# ML estimates for materials that may not exist

La2Au3ZnSi4 (space group P-4m2) by ML-r²SCAN -> reflectance trough wavelength 688 nm